| compound | theory | E_c − E_F at the interface [eV] |
|---|---|---|
| ZrO₂(101) (tetragonal zirconia structure) covered by Os(0001) | ML-r2SCAN+rVV10 with HSE06 band edges | 2.18 |
| LaAlO₃(10−14) (rhombohedral perovskite type) covered by Re(0001) | ML-r2SCAN+rVV10 with HSE06 band edges | 1.54 |
| ZrO₂(001) (tetragonal zirconia structure) covered by Pt₃Sn(111) | ML-r2SCAN+rVV10 with HSE06 band edges | 1.57 |
| Fe(110) on Na2O(111) (antifluorite structure) | ML-r2SCAN+rVV10 with HSE06 band edges | 2.42 |
| KBr(001) (rock salt type) covered by Hf(0001) | ML-r2SCAN+rVV10 with HSE06 band edges | 1.40 |
| AlF₃(10−10) (rhombohedral trifluoride type) covered by CuZn(110) | ML-r2SCAN+rVV10 with HSE06 band edges | 2.45 |
| Zn(0001) on AlF3(01−12) (rhombohedral trifluoride structure) | ML-r2SCAN+rVV10 with HSE06 band edges | 1.48 |
| BP(110) (zinc blende type) covered by Tl(0001) | ML-r2SCAN+rVV10 with HSE06 band edges | 1.23 |
| SnO₂(110) (rutile type) covered by La(001) | ML-r2SCAN+rVV10 with HSE06 band edges | -0.60 |
| Li₂O(111) (antifluorite type) covered by Ir(001) | ML-r2SCAN+rVV10 with HSE06 band edges | 4.44 |
| YOF(0001) (rhombohedral oxyfluoride type) covered by Tl(0001) | ML-r2SCAN+rVV10 with HSE06 band edges | 2.44 |
| CdF₂(111) (fluorite type) covered by In(101) | ML-r2SCAN+rVV10 with HSE06 band edges | 0.13 |
| Y₂Si₂O₇(111) (thortveitite type) covered by Ag(001) | ML-r2SCAN+rVV10 with HSE06 band edges | 2.49 |
| KCl(110) (rock salt type) covered by Au(001) | ML-r2SCAN+rVV10 with HSE06 band edges | 3.36 |
| Pd(111) on WO3(010) (monoclinic tungsten trioxide structure) | ML-r2SCAN+rVV10 with HSE06 band edges | 0.12 |
| Al-terminated LiAlO₂(101) (γ-LiAlO2 type) covered by Pb(001) | ML-r2SCAN+rVV10 with HSE06 band edges | 2.97 |
| Al₂O₃(100) (β-gallia structure) covered by Sc(0001) | ML-r2SCAN+rVV10 with HSE06 band edges | 1.52 |
| CuPd(110) on LiCl(110) (rock salt structure) | ML-r2SCAN+rVV10 with HSE06 band edges | 4.09 |
| Li₃PO₄(110) (lithiophosphate type) covered by Ce(111) | ML-r2SCAN+rVV10 with HSE06 band edges | 2.97 |
| LiAlO₂(100) (γ-LiAlO2 type) covered by In(101) | ML-r2SCAN+rVV10 with HSE06 band edges | 2.12 |
| SiC(11−20) (4H structure) covered by Ni(111) | ML-r2SCAN+rVV10 with HSE06 band edges | 1.60 |
| Fe(110) on PbF2(111) (fluorite structure) | ML-r2SCAN+rVV10 with HSE06 band edges | 2.25 |
| Ir(001) on AlPO4(10−12) (berlinite structure) | ML-r2SCAN+rVV10 with HSE06 band edges | 3.45 |
| Ta₂O₅(111) (B-type pentoxide type) covered by NiAl(110) | ML-r2SCAN+rVV10 with HSE06 band edges | 0.85 |
| SrF₂(110) (fluorite type) covered by AgMg(110) | ML-r2SCAN+rVV10 with HSE06 band edges | 2.30 |
| Ca-terminated CaTiO₃(010) (orthorhombic perovskite type) covered by Cu₃Au(111) | ML-r2SCAN+rVV10 with HSE06 band edges | 1.29 |
| LaOBr(001) (matlockite type) covered by Cu(111) | ML-r2SCAN+rVV10 with HSE06 band edges | 1.54 |
| AlN(10−10) (wurtzite type) covered by Cr(110) | ML-r2SCAN+rVV10 with HSE06 band edges | 2.79 |
| LiF(110) (rock salt type) covered by Zn(0001) | ML-r2SCAN+rVV10 with HSE06 band edges | 5.71 |
| CaF₂(111) (fluorite type) covered by Ru(0001) | ML-r2SCAN+rVV10 with HSE06 band edges | 3.82 |
| LiTaO₃(11−20) (lithium niobate type) covered by Zn(0001) | ML-r2SCAN+rVV10 with HSE06 band edges | 0.77 |
| C(110) (diamond structure) covered by Na(110) | ML-r2SCAN+rVV10 with HSE06 band edges | 3.79 |